Surrogate-model predictions

Task: estimate the surrogate HSE06 result for substitutional Ag on the Hf sublattice next to interstitial K in polar orthorhombic HfO2 (remark: shallow levels aren't counted).
Answer: transition level for +2/+1 relative to the VBM 0.4 eV

Task: estimate the ML-estimated HSE06 result for Fe at an Al site next to a Si atom occupying an Al site in α-Al2O3 (space group R-3c) (remark: shallow levels aren't counted).
Answer: energy of the +2/+1 transition above the valence band top 0.69 eV

Q: What does ML-estimated HSE06 give for the nearest-neighbour pair of the N-on-C substitution and the Zr_C substitutional defect in 4H-SiC?
A: The binding energy (positive if they attract) (Fermi level at the conduction band's bottom) is 0.48 eV.

Task: estimate the estimated HSE06 result for Ga on Zr's site next to interstitial Cu in m-ZrO2.
Answer: binding energy evaluated at the host's own trapped hole's level 0.4 eV

Q: What does ML-predicted HSE06 give for the first-neighbour pair formed by one Sn atom in place of a host Si atom and the K-on-Si substitution in α-quartz SiO2 (space group P3221)?
A: The energy released by the reaction K_Si(+1) + Sn_Si(0) → K_Si–Sn_Si(+1) is 0.75 eV.

Task: estimate the estimated HSE06 result for mobile interstitial Co in charge state +3 in rutile GeO2.
Answer: rate-limiting migration barrier 2.07 eV